Crystal; Space group; Case; Method; Remark; Result
a-SiO2/a-HfO2 interface with Na–W oxide interlayer (cation ratio 50:50); -; -; ML-r²SCAN; "a learned potential made the glass; this method failed a lab check; the HfO2 is largely crystalline"; threshold voltage shift -1.01 V
amorphous Te0.64Se0.25Ge0.11; -; -; ML-r²SCAN+rVV10; a learned potential made the glass; Young modulus 18 GPa
TiAl(101) on a Mg-terminated MgB2(0001) substrate; -; -; ML-r²SCAN+rVV10; this method failed a lab check; work of separation W_sep 2.6 J/m2
Bi3Ca5Cu8O16; R-3; -; ML-r²SCAN+U; -; predicted electronic band gap 0.0 eV
N2PbPm3TlYb3; R-3m; neutral point defect V_{N}, nitrogen chemical potential at its upper limit; ML-r²SCAN; -; E_f 4.1 eV
ZrMo2(100) [Fd-3m] deposited on SnO2(100) [P4_2/mnm], coincidence cell 4; -; -; ML-r²SCAN+rVV10 with HSE06 band edges; this method failed a lab check; n-type Schottky barrier height -0.5 eV
amorphous Te0.48Sb0.42Ge0.1; -; -; ML-r²SCAN with HSE06's shift; "a learned potential made the glass; this method failed a lab check"; predicted Tauc-plot optical bandgap 0.5 eV
Co5FeGa4Nb5Ta2(110) slab; Cmme; -; ML-r²SCAN; -; energy of nitrogen adsorption with the regularized-restored SCAN (r²SCAN) functional -2.2 eV